{"formula": "Si–Y–Ca–O–N glass (23.9 at.% Si, 9.9 at.% Y, 7.4 at.% Ca, 35.8 at.% O and 22.9 at.% N)", "xc": "ML-r2SCAN+rVV10", "remark": "a learned potential made the glass", "formation energy [eV/atom]": -2.52}
{"formula": "Zn25Ge16.7O58.3 glass", "xc": "ML-r2SCAN+rVV10", "remark": "a learned potential made the glass", "formation energy [eV/atom]": -1.66}
{"formula": "amorphous Hf75Y25 oxynitride with 38% N", "xc": "ML-r2SCAN+rVV10", "remark": "a learned potential made the glass", "formation energy [eV/atom]": -2.97}
{"formula": "Mg24.1Sr12.3Si9.1O54.5 glass", "xc": "ML-r2SCAN+rVV10", "remark": "a learned potential made the glass", "formation energy [eV/atom]": -3.06}
{"formula": "Al16.9Si11.2Sr6Mg6O59.8 glass", "xc": "ML-r2SCAN+rVV10", "remark": "a learned potential made the glass", "formation energy [eV/atom]": -3.16}
{"formula": "amorphous Si74Al20Co3P3 oxide", "xc": "ML-r2SCAN+rVV10", "remark": "a learned potential made the glass", "formation energy [eV/atom]": -2.96}
{"formula": "amorphous B62Au28Ga10", "xc": "ML-DFT (r2SCAN)", "remark": "a learned potential made the glass", "formation energy [eV/atom]": 0.11}
{"formula": "Nb–B–Sc–O–N glass (23.4 at.% Nb, 6.7 at.% B, 5.3 at.% Sc, 40.7 at.% O and 23.9 at.% N)", "xc": "ML-r2SCAN+rVV10", "remark": "a learned potential made the glass", "formation energy [eV/atom]": -2.26}
{"formula": "Al29.4Mg13.2O57.4 glass", "xc": "ML-r2SCAN+rVV10", "remark": "a learned potential made the glass", "formation energy [eV/atom]": -3.15}
{"formula": "amorphous Hf59Zr17Nb15Ni9 oxide", "xc": "ML-r2SCAN+rVV10", "remark": "a learned potential made the glass", "formation energy [eV/atom]": -3.46}
{"formula": "WZr glass (atomic ratio W:Zr = 63:37)", "xc": "ML-DFT (r2SCAN)", "remark": "a learned potential made the glass", "formation energy [eV/atom]": 0.30}
{"formula": "GaTeSe glass (atomic ratio Ga:Te:Se = 5:43:52)", "xc": "ML-r2SCAN+rVV10", "remark": "a learned potential made the glass", "formation energy [eV/atom]": 0.03}
{"formula": "amorphous Co71Hf15Nb14", "xc": "ML-DFT (r2SCAN)", "remark": "a learned potential made the glass", "formation energy [eV/atom]": -0.01}
{"formula": "SiAsSe glass (atomic ratio Si:As:Se = 18:16:66)", "xc": "ML-r2SCAN+rVV10", "remark": "a learned potential made the glass", "formation energy [eV/atom]": -0.23}
{"formula": "Si–Ba–Sc–O–N glass (27.8 at.% Si, 6.7 at.% Ba, 5.2 at.% Sc, 41 at.% O and 19.3 at.% N)", "xc": "ML-r2SCAN+rVV10", "remark": "a learned potential made the glass", "formation energy [eV/atom]": -2.51}
{"formula": "Si–Ba–Y–O–N glass (31.9 at.% Si, 6.7 at.% Ba, 3.4 at.% Y, 23.2 at.% O and 34.8 at.% N)", "xc": "ML-r2SCAN+rVV10", "remark": "a learned potential made the glass", "formation energy [eV/atom]": -1.94}